These calculated values have been blurred a little, so none is exact.

As for the Ga–Si complex (Ga_{Hf}–Si_{Hf}) in ordered Hf0.5Zr0.5O2 (Pc, No. 7, modeled as an ordered alloy), the binding energy for neutral defects (positive means attraction) with approximate DFT-HSE06 comes out at 1.27 eV.
Using approximate r²SCAN+rVV10 with HSE06 band edges, we find that the conduction band step from CuAlS2 to ScN for the cubic ScN(100)/tetragonal CuAlS2(101) heterojunction is -1.56 eV.
Approximate DFT-r2SCAN puts the E(solute at interface) − E(solute in bulk Si0.5Ge0.5) for substitutional As on Ge or Si sites at the Si0.5Ge0.5/Si(111) interface (1.95 x 10^14 cm^-2) (remark: the alloy is an ordered stand-in) at about -0.09 eV.
At the approximate r²SCAN+rVV10 with HSE06 band edges level, the barrier height ΦBp for P4/mmm NbIr(110) on F-43m GaSb(100) (remark: this method failed a lab check: a barrier's change between two metals on one substrate) is 0.25 eV.
At the approximate DFT-HSE06 level, the E(solute at interface) − E(solute in bulk In0.5Ga0.5As) for the chlorine interstitial at the interface between In0.5Al0.5As and the In0.5Ga0.5As(001) substrate (1.44 x 10^14 cm^-2) is about -0.17 eV.
The entry for the In0.3125Al0.6875As0.3125Sb0.6875/InGaAs (68.75% In) interface, pseudomorphic on Al0.875Ga0.125Sb(001) records the approximate HSE06 + SOC valence band step from In0.6875Ga0.3125As to In0.3125Al0.6875As0.3125Sb0.6875 as about 0.0 eV.
